Machine-learning estimates, not calculations

| Compound | Theory | Work of interfacial separation [J/m^2] |
|---|---|---|
| Pm-3m TmMg(100) on C2/m CoGe(001) | surrogate r2SCAN+rVV10 | 3.9 |
| P63/mmc Mg(10-10) on Cmcm SrSn(001) | surrogate r2SCAN+rVV10 | 1 |